Surrogate-model predictions

ML-estimated r2SCAN+rVV10 run on film of SrMg (111) on SrSn (001) finished: work of separation = 1.18 J/m²